Properties predicted by machine learning for real and hypothetical materials (not calculations).

We ran ML-DFT-r2SCAN on orthorhombic GaGd₃O₆ in Cmc2₁, No. 36 and found that its αV/3 at 300 K is 8.5 ppm/°C.
When trigonal O₁₁Po₂Se₁₁W₁₂ in P3, No. 143 is calculated with ML-DFT-r2SCAN, the high-frequency dielectric constant ε∞ (r2SCAN) is 9.6.
When amorphous Y36Co26Lu25Ta13 oxide is calculated with ML-r2SCAN with HSE06's shift (remark: a learned potential made the glass; this method failed a lab check), the predicted E_Tauc is 4.36 eV.
We ran ML-r2SCAN+rVV10 on monoclinic BiMnS₄Sb in P2₁, No. 4 and found that its me* is 0.61 m_e.